Estimates, from a fitted model

For each compound: ML-estimated elastic stiffness constant C11 [GPa]; ML-estimated enthalpy of formation ΔH_f [eV atom⁻¹]; ML-estimated thermal conductivity [W/(cm K)]; ML-estimated Debye temperature [K]; ML-estimated shear modulus G [GPa]
Eu$_{0.98}$Ca$_{0.02}$: 19, -0.07, 0.0128, 117, 8.0
Ir$_{2}$WO$_{6}$: 330, -1.3, 0.108, 400, 90
intermetallic DyIn5Ga: 90, -0.31, 0.325, 189, 22.3
HoN$_{0.99}$O$_{0.01}$: 330, -2.0, 0.103, 478, 132
ZnTe2: 67, -0.34, 0.0152, 210, 21.9
V$_{4}$PbO$_{11}$: 140, -2.2, 0.0170, 351, 30.3
Ag0.99Au0.01: 130, 0.00, 4.18, 224, 30.4
Zr(TeO$_{4}$)$_{2}$: 260, -1.8, 0.056, 489, 80
YVSe$_{4}$: 90, -1.2, 0.0180, 213, 19.1
Mo$_{5}$GeB$_{2}$: 460, -0.36, 0.220, 484, 139
Mn$_{4.5}$Cr$_{0.5}$Ge$_{3}$: 190, -0.19, 0.0392, 410, 68
HO$_{0.192}$C$_{0.768}$: 17, -0.19, 0.0335, 324, 6.2
YNi$_{2}$B$_{2}$S: 260, -0.8, 0.179, 480, 78
Co$_{2.28}$Cd$_{0.57}$S$_{4}$: 180, -0.52, 0.0409, 400, 54
Tl$_{5}$GaGe$_{4}$Se$_{12}$: 40, -0.43, 0.00459, 150, 11.4
Al$_{0.76}$Ge$_{0.04}$Co$_{6.32}$W$_{0.88}$: 280, -0.10, 0.195, 451, 100